## Er3Zn6InSi (space group R-3m, no. 166)
ML-r²SCAN results
interband ε2 (0.5 eV): 68

## RbErBeCl6 (space group P3, no. 143)
ML-r²SCAN+rVV10 results
hole mass (in the ab plane): 12.3 m_e

## BaLi2SnS4(102) slab (space group I-42m, no. 121)
ML-r²SCAN results
predicted gap at face: 2.68 eV

## Ba3SrCa6As6O25 (space group P2/m, no. 10)
ML-r²SCAN shifted to the HSE06 gap results
birefringence at 589 nm: 0.0154

## CeIr2Ge2 (space group P-6m2, no. 187)
ML-r²SCAN results
hydrostatic bulk modulus: 161 GPa

## Y4BaAs5 (space group P4/m)
ML-r²SCAN results
reflectance (650 nm): 30.7 %

## Zn17V6O32 (space group R-3m, no. 166)
ML-HSE06 results
volume: 11.2 Å³ per atom

## ZrCrNi3BiRh2 (space group Fm-3m)
ML-r²SCAN results
reflectance (633 nm): 54.4 %

## CdZnTe2 (space group P-4m2), interstitial Te, in the growth that favours it most
ML-r²SCAN with HSE06 band edges results
remark: further charges may be stable
formation energy with Fermi level at valence band top (charge -1): 3.83 eV

## MgPd2In3 (space group P-4m2, no. 115)
ML-r²SCAN results
Young's modulus: 68 GPa

## K2Al2Tl6V4Si (space group I4/mmm, no. 139)
ML-r²SCAN results
interband ε2 (3 eV): 15.2

## melt-quenched amorphous aluminum lanthanum silicon oxide (La/(Al+La+Si) = 0.23, Si/(Al+La+Si) = 0.13)
ML-r²SCAN+rVV10 results
remark: a learned potential made the glass
mean coordination of the cations: 4.98

## Na2Y2ZrSe6 (space group C2/m, no. 12)
ML-r²SCAN+rVV10 results
predicted least direct gap with spin-orbit coupling: 2.05 eV

## AuPbBi4 (space group F-43m, no. 216)
ML-r²SCAN+rVV10 results
interband ε2 (0.5 eV): 104

## NiPtTe4 (space group C2/m)
ML-r²SCAN+rVV10 results
elastic constant (C66): 26.9 GPa

## Ag2InAlO4 (space group P-3m1, no. 164)
ML-HSE06 results
predicted least direct gap: 3.09 eV